ML-r2SCAN meta-GGA predicts that Br3 Cl3 F2 K2 Rb2 Sn2 in P2₁/c has a hole effective mass of 1.2 m_e.